Machine-learning estimates for known or invented materials (not calculations).

When orthorhombic K2S·5H2O (Cmcm, orthorhombic) is calculated with ML-DFT-HSE06, the high-frequency relative permittivity is 2.47.
When monoclinic F8Sn2V (C2/m, monoclinic) is calculated with ML-DFT-HSE06, the high-frequency relative permittivity is 3.01.
When triclinic Be3Cd4Hg9S16 (P-1, triclinic) is calculated with ML-r2SCAN and r2SCAN+rVV10, the high-frequency relative permittivity is 7.17.
When monoclinic AsF5Sn (C2/c, monoclinic) is calculated with ML-DFT-HSE06, the high-frequency relative permittivity is 2.64.
We ran ML-DFT-r2SCAN on MoSeCl (F-43m) and found that its high-frequency relative permittivity is 8.3.
When ThU2Se6 (P-31m) is calculated with ML-DFT-r2SCAN, the ion-clamped dielectric constant (r²SCAN) is 7.85.
We ran ML-DFT-r2SCAN on triclinic NaO6TmWZn (P-1, triclinic) and found that its high-frequency relative permittivity is 4.31.
We ran ML-r2SCANh on C4H12BN (P-1) and found that its high-frequency relative permittivity is 2.34.
When rhombohedral Fe9H14C9O (R3, rhombohedral) is calculated with ML-r2SCANh, the high-frequency relative permittivity is 6.17.
We ran ML-DFT-r2SCAN on triclinic Ge3K2MnO9 (P-1, triclinic) and found that its ion-clamped dielectric constant (r²SCAN) is 3.40.
We ran ML-r2SCANh on triclinic Na24O32Pt7Sn (P1, triclinic) and found that its high-frequency relative permittivity is 5.23.
We ran ML-DFT-HSE06 on Ra2NiH6 (I4/mmm) and found that its high-frequency relative permittivity is 4.68.
When orthorhombic Co2HfO4 (Ama2, orthorhombic) is calculated with ML-DFT-HSE06, the high-frequency relative permittivity is 4.31.
We ran ML-r2SCAN+U and HSE06 on monoclinic CuNi2O3 (C2/m, monoclinic) and found that its high-frequency relative permittivity is 5.38.
We ran ML-HSE06, on the structure from r2SCAN+U on triclinic As2FeKO7 (P-1, triclinic) and found that its high-frequency relative permittivity is 3.08.
When monoclinic BrCuH6N2 (C2/c, monoclinic) is calculated with ML-r2SCAN and r2SCAN+rVV10, the high-frequency relative permittivity is 3.18.
When RbClO2F2 (Pca21) is calculated with ML-DFT-r2SCAN, the high-frequency relative permittivity is 2.22.
When orthorhombic KCl (potassium chloride) (Cmcm, orthorhombic) is calculated with ML-DFT-HSE06, the high-frequency relative permittivity is 2.32.
We ran ML-HSEsol on cubic Cs2I6Si (Fm-3m, cubic) and found that its high-frequency relative permittivity is 4.14.
We ran ML-DFT-HSE06 on monoclinic CuF4Zn (C2/c, monoclinic) and found that its high-frequency relative permittivity is 2.38.
When orthorhombic Ag2GeHfO5 (Pna21, orthorhombic) is calculated with ML-DFT-r2SCAN, the high-frequency relative permittivity is 4.46.
When monoclinic Ag2Mn3O14P4 (Cc, monoclinic) is calculated with ML-DFT-HSE06, the high-frequency relative permittivity is 2.98.
We ran ML-r2SCAN+U and HSE06 on monoclinic CuGe2NiO6 (C2/c, monoclinic) and found that its high-frequency relative permittivity is 3.67.
When Ag2Al2SeS3 (C2) is calculated with ML-HSEsol, the high-frequency relative permittivity is 5.22.
When monoclinic As3S12SbScY3 (C2/m, monoclinic) is calculated with ML-DFT-r2SCAN, the high-frequency relative permittivity is 7.73.
When monoclinic In2LaO4 (C2/c, monoclinic) is calculated with ML-r2SCAN and HSE06, the high-frequency relative permittivity is 4.70.
When triclinic MoO13Sb2Ti2Tl2 (P-1, triclinic) is calculated with ML-DFT-r2SCAN, the ion-clamped dielectric constant (r²SCAN) is 4.73.
When hexagonal MgNa2P2Zn (P-6m2, hexagonal) is calculated with ML-DFT-HSE06, the high-frequency relative permittivity is 6.99.
When Ca7MgTe8As12P4 (C2) is calculated with ML-r2SCANh, the high-frequency relative permittivity is 9.9.
When orthorhombic CsPO3 (cesium metaphosphate) (Fdd2, orthorhombic) is calculated with ML-DFT-r2SCAN, the high-frequency relative permittivity is 2.34.
When Ruddlesden-Popper Mn2O7Sr3 is calculated with ML-r2SCAN+U and HSE06, the high-frequency relative permittivity is 5.58.
We ran ML-DFT-r2SCAN on AgBiTi2O6 (R3) and found that its ion-clamped dielectric constant (r²SCAN) is 6.44.